Estimated by a model fitted to DFT

| Crystal | Space group | Case | Method | Fermi-level-dependent binding energy at the conduction band's bottom [eV] |
|---|---|---|---|---|
| 2H-WSe2 | P63/mmc | one Na atom in place of a host W atom as a nearest neighbour of the Cl_Se substitutional defect | ML-predicted HSE06 | 1.95 |